Estimated by a model fitted to DFT

We ran estimated r2SCAN+rVV10 on Pm-3m HoTl(110) on a Pm-3m NbIr$_{3}$(100) substrate and found that its work of separation (WoS) is 4.23 J/m². We ran estimated r2SCAN+rVV10 on I4/mmm La$_{2}$BiO$_{2}$(101) on a C2/c BiO$_{2}$(100) substrate (remark: this method failed a lab check: work of separation) and found that its work of separation (WoS) is 2 J/m².